Crystal  Symmetry  Theory  Stiffness coefficient c11 [GPa]
tetragonal ZnIn4GaFe2Rh8  P4/mmm  ML-r²SCAN  300
orthorhombic ZrMn5  Cmmm  ML-r²SCAN  140
orthorhombic Ti4Fe3Tc  Pmmm  ML-r²SCAN  364
CaLaNi4  F-43m  ML-r²SCAN  145
La2O3  Pbcn  ML-r²SCAN  170
monoclinic CaSn9Ag3  C2/m  ML-r²SCAN  72
orthorhombic CaRhAs2  Pnma  ML-r²SCAN  141
trigonal Sr4Mg3Zn3Ni  P-3m1  ML-r²SCAN  45
cubic TaTiGa5Co8Ni  Fm-3m  ML-r²SCAN  296
La3Y6Zn6Ga17  Pca21  ML-r²SCAN  151
monoclinic In3BiSb2TeS2  Cm  ML-r2SCAN+rVV10 and r2SCAN  58
trigonal Sr2Cu3Si2As2Pd  P3m1  ML-r²SCAN  151
triclinic La2Au3Sn5  P1  ML-r²SCAN  103
tetragonal AgZnNbO4  I-4  ML-r²SCAN  75
Cs2Rb2AgC3  P4/mmm  ML-r²SCAN  47
KAu3GeS4  Cmc21  ML-r2SCAN+rVV10 and r2SCAN  47
hexagonal Zr2Co3Pd  P63/mmc  ML-r²SCAN  255
trigonal Pt2Ni3Si  P-3  ML-r²SCAN  333
BaYCuTe2As  Cmcm  ML-r2SCAN+rVV10  84
Ac5GeSe4  I4/m  ML-r2SCAN+rVV10  138
orthorhombic BaDy2NiO5  Immm  ML-r2SCAN+U  303
orthorhombic Mg2Sc3Si5  Ibam  ML-r²SCAN  161
tetragonal YIr2B2C  I4/mmm  ML-r²SCAN  304
hexagonal LaFeMn4  P-6m2  ML-r²SCAN  119